{"formula": "TlBi3O4Cl2", "sg": "P-31m, #162", "xc": "ML-r²SCAN", "effective mass (holes) [mₑ]": 1.26}
{"formula": "Rb2CrO3", "sg": "Cmcm, #63", "xc": "ML-r2SCAN+U", "effective mass (holes) [mₑ]": 9.2}
{"formula": "Nd3Si3SbO10", "sg": "P-62m, #189", "xc": "ML-r²SCAN", "effective mass (holes) [mₑ]": 2.59}
{"formula": "Li11Mg2Ga5Al6O24", "sg": "C2/m", "xc": "ML-r²SCAN", "effective mass (holes) [mₑ]": 2.93}
{"formula": "Na2Ba3(SeO4)3(OH)2·4H2O", "sg": "Cmc2_1, #36", "xc": "ML-r²SCAN", "effective mass (holes) [mₑ]": 17.3}
{"formula": "V2OF5", "sg": "C2, #5", "xc": "ML-r2SCAN+U", "effective mass (holes) [mₑ]": 9.4}
{"formula": "ScAl3N4", "sg": "P6_3mc, #186", "xc": "ML-r²SCAN", "effective mass (holes) [mₑ]": 2.55}
{"formula": "Cs2Po", "sg": "Fm-3m, #225", "xc": "ML-r2SCAN+rVV10", "effective mass (holes) [mₑ]": 4.1}
{"formula": "Rb3Bi2ScS6", "sg": "C2/m, #12", "xc": "ML-r2SCAN+rVV10", "effective mass (holes) [mₑ]": 0.97}
{"formula": "Sr11Si4O19", "sg": "I-4m2", "xc": "ML-r²SCAN", "effective mass (holes) [mₑ]": 7.6}
{"formula": "Sr4NS2Cl", "sg": "I4/mmm, #139", "xc": "ML-r2SCAN+rVV10", "effective mass (holes) [mₑ]": 1.03}
{"formula": "BiAuSe2", "sg": "C2/m, #12", "xc": "ML-r²SCAN", "effective mass (holes) [mₑ]": 0.51}